Output of a DFT surrogate:

Compound & Method & Remark & Result \\
\hline
interface of In$_{0.9375}$Al$_{0.0625}$P with In$_{0.25}$Al$_{0.75}$As$_{0.5625}$Sb$_{0.4375}$, coherently strained to (001)-oriented GaAs & ML-HSE06 with spin–orbit coupling & this method failed a lab check & band offset VBM(In$_{0.9375}$Al$_{0.0625}$P) − VBM(In$_{0.25}$Al$_{0.75}$As$_{0.5625}$Sb$_{0.4375}$) -0.74 eV \\
interface of In$_{0.25}$Al$_{0.4375}$Ga$_{0.3125}$Sb with InAs$_{0.8125}$P$_{0.1875}$, coherently strained to (110)-oriented Al$_{0.125}$Ga$_{0.875}$Sb & ML-HSE06 with spin–orbit coupling & this method failed a lab check & band offset VBM(In$_{0.25}$Al$_{0.4375}$Ga$_{0.3125}$Sb) − VBM(InAs$_{0.8125}$P$_{0.1875}$) 0.60 eV \\
interface of GaAs$_{0.375}$Sb$_{0.625}$ with In$_{0.8125}$Ga$_{0.1875}$As$_{0.6875}$P$_{0.3125}$, coherently strained to (001)-oriented InP & ML-HSE06 with spin–orbit coupling & this method failed a lab check & band offset VBM(GaAs$_{0.375}$Sb$_{0.625}$) − VBM(In$_{0.8125}$Ga$_{0.1875}$As$_{0.6875}$P$_{0.3125}$) 0.58 eV \\
interface of Si$_{0.25}$Ge$_{0.75}$ with Si$_{0.5}$Ge$_{0.5}$, coherently strained to (001)-oriented Si & ML-HSE06 with spin–orbit coupling & this method failed a lab check & band offset VBM(Si$_{0.25}$Ge$_{0.75}$) − VBM(Si$_{0.5}$Ge$_{0.5}$) 0.27 eV \\
interface of AlAs$_{0.8125}$P$_{0.1875}$ with AlAs$_{0.8125}$P$_{0.0625}$Sb$_{0.125}$, coherently strained to (001)-oriented InP & ML-HSE06 with spin–orbit coupling & this method failed a lab check & band offset VBM(AlAs$_{0.8125}$P$_{0.1875}$) − VBM(AlAs$_{0.8125}$P$_{0.0625}$Sb$_{0.125}$) -0.17 eV \\
interface of In$_{0.25}$Ga$_{0.75}$N with In$_{0.125}$Ga$_{0.875}$N, coherently strained to (0001)-oriented GaN & ML-HSE06 with spin–orbit coupling & this method failed a lab check & band offset VBM(In$_{0.25}$Ga$_{0.75}$N) − VBM(In$_{0.125}$Ga$_{0.875}$N) 0.13 eV \\
interface of In$_{0.0625}$Al$_{0.9375}$Sb with In$_{0.1875}$Al$_{0.8125}$As$_{0.375}$Sb$_{0.625}$, coherently strained to (110)-oriented ZnTe & ML-HSE06 with spin–orbit coupling & this method failed a lab check & band offset VBM(In$_{0.0625}$Al$_{0.9375}$Sb) − VBM(In$_{0.1875}$Al$_{0.8125}$As$_{0.375}$Sb$_{0.625}$) 0.23 eV \\
interface of In$_{0.3125}$Ga$_{0.6875}$As$_{0.125}$Sb$_{0.875}$ with AlSb, coherently strained to (001)-oriented In$_{0.8125}$Ga$_{0.1875}$Sb & ML-HSE06 with spin–orbit coupling & this method failed a lab check & band offset VBM(In$_{0.3125}$Ga$_{0.6875}$As$_{0.125}$Sb$_{0.875}$) − VBM(AlSb) 0.40 eV \\
interface of Ge with In$_{0.75}$Al$_{0.25}$P, coherently strained to (001)-oriented Si$_{0.25}$Ge$_{0.75}$ & ML-HSE06 with spin–orbit coupling & this method failed a lab check & band offset VBM(Ge) − VBM(In$_{0.75}$Al$_{0.25}$P) 1.02 eV \\
interface of In$_{0.3125}$Ga$_{0.6875}$As$_{0.375}$Sb$_{0.625}$ with In$_{0.0625}$Al$_{0.625}$Ga$_{0.3125}$As$_{0.1875}$Sb$_{0.8125}$, coherently strained to (001)-oriented InP & ML-HSE06 with spin–orbit coupling & this method failed a lab check & band offset VBM(In$_{0.3125}$Ga$_{0.6875}$As$_{0.375}$Sb$_{0.625}$) − VBM(In$_{0.0625}$Al$_{0.625}$Ga$_{0.3125}$As$_{0.1875}$Sb$_{0.8125}$) 0.18 eV \\
interface of Ge with AlP, coherently strained to (001)-oriented GaAs & ML-HSE06 with spin–orbit coupling & this method failed a lab check & band offset VBM(Ge) − VBM(AlP) 1.54 eV \\
interface of Zn$_{0.1875}$Mg$_{0.8125}$Se with AlP, coherently strained to (001)-oriented In$_{0.4375}$Ga$_{0.5625}$As & ML-HSE06 with spin–orbit coupling & this method failed a lab check & band offset VBM(Zn$_{0.1875}$Mg$_{0.8125}$Se) − VBM(AlP) -1.01 eV \\
interface of Hg$_{0.6875}$Cd$_{0.3125}$S with Si$_{0.03125}$Ge$_{0.96875}$, coherently strained to (001)-oriented Al$_{0.375}$Ga$_{0.625}$As & ML-HSE06 with spin–orbit coupling & this method failed a lab check & band offset VBM(Hg$_{0.6875}$Cd$_{0.3125}$S) − VBM(Si$_{0.03125}$Ge$_{0.96875}$) -1.05 eV \\
interface of Hg$_{0.125}$Zn$_{0.5}$Mg$_{0.375}$S$_{0.6875}$Se$_{0.3125}$ with In$_{0.5}$Al$_{0.3125}$Ga$_{0.1875}$As$_{0.125}$P$_{0.875}$, coherently strained to (001)-oriented InP & ML-HSE06 with spin–orbit coupling & this method failed a lab check & band offset VBM(Hg$_{0.125}$Zn$_{0.5}$Mg$_{0.375}$S$_{0.6875}$Se$_{0.3125}$) − VBM(In$_{0.5}$Al$_{0.3125}$Ga$_{0.1875}$As$_{0.125}$P$_{0.875}$) -0.78 eV \\
interface of Al$_{0.25}$Ga$_{0.75}$As$_{0.125}$P$_{0.875}$ with Al$_{0.1875}$Ga$_{0.8125}$As, coherently strained to (001)-oriented AlAs & ML-HSE06 with spin–orbit coupling & this method failed a lab check & band offset VBM(Al$_{0.25}$Ga$_{0.75}$As$_{0.125}$P$_{0.875}$) − VBM(Al$_{0.1875}$Ga$_{0.8125}$As) -0.27 eV \\
interface of Zn$_{0.625}$Mg$_{0.375}$S$_{0.375}$Se$_{0.625}$ with Al$_{0.5}$Ga$_{0.5}$As, coherently strained to (001)-oriented AlAs$_{0.875}$Sb$_{0.125}$ & ML-HSE06 with spin–orbit coupling & this method failed a lab check & band offset VBM(Zn$_{0.625}$Mg$_{0.375}$S$_{0.375}$Se$_{0.625}$) − VBM(Al$_{0.5}$Ga$_{0.5}$As) -1.23 eV \\
Zn0.75Mg0.25Se/AlP on Si0.5Ge0.5(001) & ML-HSE06 with spin–orbit coupling & this method failed a lab check & band offset VBM(Zn$_{0.75}$Mg$_{0.25}$Se) − VBM(AlP) -0.19 eV \\
interface of GaP$_{0.125}$Sb$_{0.875}$ with In$_{0.1875}$Al$_{0.8125}$As$_{0.6875}$Sb$_{0.3125}$, coherently strained to (001)-oriented GaSb & ML-HSE06 with spin–orbit coupling & this method failed a lab check & band offset VBM(GaP$_{0.125}$Sb$_{0.875}$) − VBM(In$_{0.1875}$Al$_{0.8125}$As$_{0.6875}$Sb$_{0.3125}$) 0.54 eV \\
interface of Al$_{0.4375}$Ga$_{0.5625}$As$_{0.25}$P$_{0.75}$ with Al$_{0.25}$Ga$_{0.75}$As$_{0.5625}$Sb$_{0.4375}$, coherently strained to (001)-oriented GaAs & ML-HSE06 with spin–orbit coupling & this method failed a lab check & band offset VBM(Al$_{0.4375}$Ga$_{0.5625}$As$_{0.25}$P$_{0.75}$) − VBM(Al$_{0.25}$Ga$_{0.75}$As$_{0.5625}$Sb$_{0.4375}$) -0.96 eV \\
interface of InAs$_{0.25}$P$_{0.75}$ with In$_{0.3125}$Al$_{0.6875}$As, coherently strained to (001)-oriented GaAs & ML-HSE06 with spin–orbit coupling & this method failed a lab check & band offset VBM(InAs$_{0.25}$P$_{0.75}$) − VBM(In$_{0.3125}$Al$_{0.6875}$As) 0.12 eV \\
interface of AlAs$_{0.9375}$P$_{0.0625}$ with AlAs$_{0.5625}$P$_{0.4375}$, coherently strained to (001)-oriented Al$_{0.625}$Ga$_{0.375}$As & ML-HSE06 with spin–orbit coupling & this method failed a lab check & band offset VBM(AlAs$_{0.9375}$P$_{0.0625}$) − VBM(AlAs$_{0.5625}$P$_{0.4375}$) 0.11 eV \\
interface of GaAs$_{0.5}$Sb$_{0.5}$ with In$_{0.25}$Al$_{0.25}$Ga$_{0.5}$Sb, coherently strained to (001)-oriented InAs & ML-HSE06 with spin–orbit coupling & this method failed a lab check & band offset VBM(GaAs$_{0.5}$Sb$_{0.5}$) − VBM(In$_{0.25}$Al$_{0.25}$Ga$_{0.5}$Sb) -0.11 eV \\
interface of Al$_{0.5}$Ga$_{0.5}$As with GaAs$_{0.625}$P$_{0.375}$, coherently strained to (001)-oriented GaAs & ML-HSE06 with spin–orbit coupling & this method failed a lab check & band offset VBM(Al$_{0.5}$Ga$_{0.5}$As) − VBM(GaAs$_{0.625}$P$_{0.375}$) -0.19 eV \\
Al0.875Ga0.125As/In0.125Al0.875As0.375Sb0.625 on GaAs(001) & ML-HSE06 with spin–orbit coupling & this method failed a lab check & band offset VBM(Al$_{0.875}$Ga$_{0.125}$As) − VBM(In$_{0.125}$Al$_{0.875}$As$_{0.375}$Sb$_{0.625}$) -1.00 eV \\
interface of InAs$_{0.1875}$P$_{0.4375}$Sb$_{0.375}$ with AlAs$_{0.0625}$Sb$_{0.9375}$, coherently strained to (001)-oriented AlP$_{0.1875}$Sb$_{0.8125}$ & ML-HSE06 with spin–orbit coupling & this method failed a lab check & band offset VBM(InAs$_{0.1875}$P$_{0.4375}$Sb$_{0.375}$) − VBM(AlAs$_{0.0625}$Sb$_{0.9375}$) 0.07 eV \\
interface of Si$_{0.75}$Sn$_{0.25}$ with Si$_{0.3125}$Ge$_{0.6875}$, coherently strained to (110)-oriented Si$_{0.75}$Ge$_{0.25}$ & ML-HSE06 with spin–orbit coupling & this method failed a lab check & band offset VBM(Si$_{0.75}$Sn$_{0.25}$) − VBM(Si$_{0.3125}$Ge$_{0.6875}$) -0.03 eV \\
interface of CdS with Hg$_{0.125}$Zn$_{0.5}$Mg$_{0.375}$Se, coherently strained to (001)-oriented Hg$_{0.5}$Zn$_{0.5}$S & ML-HSE06 with spin–orbit coupling & this method failed a lab check & band offset VBM(CdS) − VBM(Hg$_{0.125}$Zn$_{0.5}$Mg$_{0.375}$Se) -0.46 eV \\
interface of In$_{0.5625}$Al$_{0.4375}$As$_{0.6875}$P$_{0.3125}$ with InAs, coherently strained to (001)-oriented InAs$_{0.5625}$P$_{0.4375}$ & ML-HSE06 with spin–orbit coupling & this method failed a lab check & band offset VBM(In$_{0.5625}$Al$_{0.4375}$As$_{0.6875}$P$_{0.3125}$) − VBM(InAs) -0.27 eV \\
interface of Cd$_{0.125}$Zn$_{0.875}$O with Al$_{0.6875}$Ga$_{0.3125}$N, coherently strained to (10$\bar{1}$0)-oriented CdO & ML-HSE06 with spin–orbit coupling & this method failed a lab check & band offset VBM(Cd$_{0.125}$Zn$_{0.875}$O) − VBM(Al$_{0.6875}$Ga$_{0.3125}$N) 0.19 eV \\
interface of Al$_{0.1875}$Ga$_{0.8125}$As with In$_{0.5625}$Al$_{0.4375}$As, coherently strained to (001)-oriented AlP & ML-HSE06 with spin–orbit coupling & this method failed a lab check & band offset VBM(Al$_{0.1875}$Ga$_{0.8125}$As) − VBM(In$_{0.5625}$Al$_{0.4375}$As) -0.06 eV \\
interface of AlSb with In$_{0.8125}$Al$_{0.1875}$As$_{0.6875}$P$_{0.3125}$, coherently strained to (001)-oriented InP & ML-HSE06 with spin–orbit coupling & this method failed a lab check & band offset VBM(AlSb) − VBM(In$_{0.8125}$Al$_{0.1875}$As$_{0.6875}$P$_{0.3125}$) 0.65 eV \\
interface of In$_{0.5}$Ga$_{0.5}$As$_{0.1875}$P$_{0.8125}$ with GaAs$_{0.3125}$Sb$_{0.6875}$, coherently strained to (001)-oriented GaP & ML-HSE06 with spin–orbit coupling & this method failed a lab check & band offset VBM(In$_{0.5}$Ga$_{0.5}$As$_{0.1875}$P$_{0.8125}$) − VBM(GaAs$_{0.3125}$Sb$_{0.6875}$) -1.22 eV \\